This document contains no calculations or measurements, only machine-learned estimates of what each named method would give. Some random noise has been added.

[estimated r2SCAN+rVV10] The film-substrate work of separation (including relaxation, with the impurity remaining on the surface where it is more stable) for the NiAl(110)-on-ZrC(001) (rock salt structure) interface carrying 6.0e14 P atoms per square centimetre (remark: this method has passed no lab check, and failed one on pairs that react) is about 1.95 J/m2.
Modelling Sn(100) bonded to rutile-type SnO2(101) with 2.8 atoms of O per square nanometre in between (remark: this method failed a lab check: a work of adhesion's change between two substrates) with estimated r2SCAN+rVV10, one finds that the impurity-modified work of separation is about 1.3 J/m².
Q: What is the estimated r2SCAN+rVV10 relaxed work of adhesion for Al(001) on VN(001) (rock salt structure) with B at 5.3 atoms per nm² where the two meet (remark: this method has passed no lab check, and failed one on pairs that react)? A: about 1.47 J/m².
Modelling the Ta(110)/AlN(11-20) (wurtzite structure) boundary decorated with Si at a dose of 6.2e14 cm^-2 (remark: this method failed its lab check) with estimated r2SCAN+rVV10, one finds that the impurity-modified work of separation is about 2.2 J/m².
Method: estimated r2SCAN+rVV10; property: interfacial work of separation; structure: the NiAl(110)/Si-ended 312 MAX-type Ti3SiC2(0001) boundary decorated with B at 13.4 atoms per nm² (remark: this method has passed no lab check, and failed one on pairs that react); value: about 2.0 J/m².
For a system consisting of an interface holding 3.9 B atoms per square nanometre between Cu(111) and rutile-type TiO2(110) (remark: this method failed a lab check: a work of adhesion's change between two substrates), the estimated r2SCAN+rVV10 relaxed film-substrate work of separation is 1.4 J/m2.
The estimated r2SCAN+rVV10 functional places the relaxed work of adhesion for the In(101)/Ta2O5(111) (B-type pentoxide structure) interface after the addition of 3.0e14 Zr atoms per square centimetre (remark: this method failed a lab check: a work of adhesion's change between two substrates) at 1.1 J/m².
Within the estimated r2SCAN approximation, the separation energy per unit area (after relaxation, impurity kept on the side that minimizes the energy) for the Pt(111)/orthorhombic perovskite-type LaInO3(001) junction incorporating S at a coverage of 2/3 ML (remark: not checked against measurements) takes the value 0.4 J/m².
Note that the estimated r2SCAN+rVV10 work of separation (relaxed, with the impurity staying on whichever surface gives the lower energy) for Rh(111) in contact with SiO2(111) (α-cristobalite structure) across an interface containing 9.5 atoms/nm² of H (remark: this method failed a lab check: a work of adhesion's change between two substrates) is 0.8 J/m².
Based on estimated r2SCAN+rVV10, the work of separation (relaxed, with the impurity staying on whichever surface gives the lower energy) for the interface between In(101) and β-YF3-type YF3(010) containing a sheet density of 3.6e14 Cl atoms per cm² (remark: this method failed a lab check: a work of adhesion's change between two substrates) is estimated at 0.25 J/m2.
The estimated r2SCAN value of the relaxed film-substrate work of separation for Sn(100) on rock salt-type SrO(110) with B at 0.33 monolayer coverage where the two meet (remark: not checked against measurements) is 1.0 J/m2.
We consider a film of Cu(111) on MgF2(110) (rutile structure) with C at a dose of 1.0e15 cm^-2 at the interface (remark: this method failed a lab check: a work of adhesion's change between two substrates), for which the estimated r2SCAN+rVV10 work of separation after relaxation is 0.65 J/m².
For the Sb(0001)-on-fluorite-type SrF2(111) interface carrying an amount of Al equivalent to 1.75 ML (remark: this method failed a lab check: a work of adhesion's change between two substrates), the relaxed work of separation expected from estimated r2SCAN+rVV10 is about 0.28 J/m².
